Machine-learning estimates, not calculations

1. CuInTe2 (110) with a Cd (0001) overlayer: surrogate r2SCAN+rVV10 (remark: this method failed a lab check: work of separation) work of separation 0.56 J/m²
2. Ag2SiS3 (001) with a PbTe (100) overlayer: surrogate r2SCAN+rVV10 work of separation 0.59 J/m²
3. cubic CdS (110) with a CuAu3 (110) overlayer: surrogate r2SCAN+rVV10 (remark: this method failed a lab check: work of separation) work of separation 1.34 J/m²
4. LaTe (100) with a Re (10-11) overlayer: surrogate r2SCAN+rVV10 work of separation 2.11 J/m²
5. WSi2 (110) with a TaC (100) overlayer: surrogate r2SCAN+rVV10 work of separation 2.7 J/m²
6. PrSF (001) with a tetragonal YSi2 (001) overlayer: surrogate r2SCAN+rVV10 (remark: this method failed a lab check: work of separation) work of separation 0.97 J/m²
7. Fm-3m TaN(100) on Pm-3m MgPd(111): surrogate r2SCAN+rVV10 work of separation 1.98 J/m²
8. LaRh2 (110) with a Cu3Sn (100) overlayer: surrogate r2SCAN+rVV10 work of separation 2.59 J/m²
9. cubic C (111) with a RbPrSe2 (10-14) overlayer: surrogate r2SCAN+rVV10 work of separation 1.3 J/m²
10. Y2Si2O7 (110) with a Sr2NI (0001) overlayer: surrogate r2SCAN+rVV10 work of separation 0.26 J/m²
11. YNiSb (110) with a Nb5Te4 (100) overlayer: surrogate r2SCAN+rVV10 (remark: this method failed a lab check: work of separation) work of separation 1.03 J/m²
12. Fm-3m NiSi2(110) on P42/mnm TiO2(101): surrogate r2SCAN+rVV10 (remark: this method failed a lab check: work of separation) work of separation 0.96 J/m²
13. Pmmn Cu3Al(100) on C2/m MgV2O6(10-1): surrogate r2SCAN+rVV10 (remark: this method failed a lab check: work of separation) work of separation 1.15 J/m²
14. LaMg (110) with an Ir (100) overlayer: surrogate r2SCAN+rVV10 work of separation 4.62 J/m²
15. DyH2 (111) with a Ti2N (210) overlayer: surrogate r2SCAN+rVV10 work of separation 1.96 J/m²
16. PdS (110) with a Nb2Se (100) overlayer: surrogate r2SCAN+rVV10 (remark: this method failed a lab check: work of separation) work of separation 2.25 J/m²
17. P63/mcm Hf5Si3(10-10) on P4/mcc NbTe4(110): surrogate r2SCAN+rVV10 work of separation 2.28 J/m²
18. CuGaS2 (101) with a Fe (110) overlayer: surrogate r2SCAN+rVV10 (remark: this method failed a lab check: work of separation) work of separation 2.09 J/m²
19. V3Ge (110) with a LaPt2 (110) overlayer: surrogate r2SCAN+rVV10 work of separation 4.18 J/m²
20. ThCu2P2 (0001) with a LaOS (110) overlayer: surrogate r2SCAN+rVV10 work of separation 0.78 J/m²
21. Fm-3m Co2MnSi(110) on P42/mnm TiO2(101): surrogate r2SCAN+rVV10 (remark: this method failed a lab check: work of separation) work of separation 1.21 J/m²
22. Hf3Ge (100) with a TiSb2 (101) overlayer: surrogate r2SCAN+rVV10 work of separation 2.9 J/m²
23. SrMg2As2 (0001) with a Nb2C (100) overlayer: surrogate r2SCAN+rVV10 (remark: this method failed a lab check: work of separation) work of separation 2.19 J/m²
24. SrMoO4 (001) with a Cr5B3 (001) overlayer: surrogate r2SCAN+rVV10 (remark: this method failed a lab check: work of separation) work of separation 2.33 J/m²
25. Mg (0001) with a Ta (100) overlayer: surrogate r2SCAN+rVV10 work of separation 2.35 J/m²
26. V6C5 (0001) with a Pt (111) overlayer: surrogate r2SCAN+rVV10 work of separation 5 J/m²
27. I4/mmm TiH2(101) on P42/mnm GeO2(101): surrogate r2SCAN+rVV10 (remark: this method failed a lab check: work of separation) work of separation 2.5 J/m²
28. R3m GeTe(11-20) on Pnma GeS(001): surrogate r2SCAN+rVV10 work of separation 0.34 J/m²
29. Mg3Sb2 (10-11) with an Os (10-10) overlayer: surrogate r2SCAN+rVV10 (remark: this method failed a lab check: work of separation) work of separation 2.33 J/m²
30. BeSe (110) with a Bi2O2Se (103) overlayer: surrogate r2SCAN+rVV10 work of separation 0.61 J/m²
31. Nb3Ge (100) with a Sr (0001) overlayer: surrogate r2SCAN+rVV10 work of separation 1.91 J/m²
32. RbLuO2 (0001) with a TiO2 (110) (P42/mnm) overlayer: surrogate r2SCAN+rVV10 work of separation 0.58 J/m²